Machine-learning estimates, not calculations

compound  functional  remark  work of separation [J/m²]
Co$_{2}$MnSi(110)/Bi$_{2}$In$_{4}$S$_{9}$(001)  ML-predicted r2SCAN+rVV10  this method failed a lab check: work of separation  1.75
V(110)/AgLaOS(001)  ML-predicted r2SCAN+rVV10  this method failed a lab check: work of separation  2.6